These calculated values have been blurred a little, so none is exact.

According to approximate r2SCAN+rVV10 with HSE06 band edges, the hole barrier for Pm-3m Ti3InN(110)/Pnma LaYO3(100) (remark: this method failed a lab check: a barrier's change between two metals on one substrate) equals about 3.75 eV.
When Pt2Sn3 on 4H-SiC(000-1) (remark: this method failed its lab check) is treated with approximate r2SCAN with HSE06 band edges, the hole barrier is 2.72 eV.
Next is monolayer h-BN contacted by Sn(100), where approximate r2SCAN+rVV10 with HSE06 band edges puts the hole barrier at about 3.45 eV.
Going by approximate r2SCAN+rVV10 with HSE06 band edges, the hole barrier for Im-3m Ta(111)/P-3m1 CaMg2N2(0001) (remark: this method failed a lab check: a barrier's change between two metals on one substrate) should be 2.57 eV.
The approximate r2SCAN with HSE06 band edges functional places the hole barrier for the crystalline TiAlN2–a-ZrO2 interface, interfacial oxygen 4.5 nm⁻² (remark: a learned potential made the glass; doubtful) at 2.83 eV.
Based on approximate r2SCAN+rVV10 with HSE06 band edges, the hole barrier for monolayer MoSe2 contacted by Pd(110) (remark: this method failed a lab check: a barrier's change between two contacts, against spectra) is estimated at 1.00 eV.
Here the hole barrier for the crystalline Ir3Zn–a-Al2O3 interface, interfacial oxygen 7 nm⁻² (remark: a learned potential made the glass; doubtful) is given by approximate r2SCAN with HSE06 band edges as about 2.7 eV.
For NiGe on H-terminated diamond(001) (remark: this method failed its lab check), the approximate r2SCAN with HSE06 band edges hole barrier is about 0.04 eV.
For the hole barrier of Mo3Si on Si(110), with segregated As (remark: this method failed its lab check), approximate r2SCAN with HSE06 band edges yields about 0.5 eV.
The approximate r2SCAN with HSE06 band edges result for the hole barrier of a Ni2Si contact on Si(100), with B segregation (remark: this method failed its lab check) is 0.88 eV.
The entry for P6_3/mmc Nb2AlC(0001)/I-42m Cu2ZnGeSe4(101) (remark: this method failed a lab check: a barrier's change between two metals on one substrate) records the approximate r2SCAN+rVV10 with HSE06 band edges hole barrier as 1.2 eV.
Next is Aem2 Ta3S2(010)/P3_221 SiO2(10-10) (remark: this method failed a lab check: a barrier's change between two metals on one substrate), where approximate r2SCAN+rVV10 with HSE06 band edges puts the hole barrier at 5.18 eV.
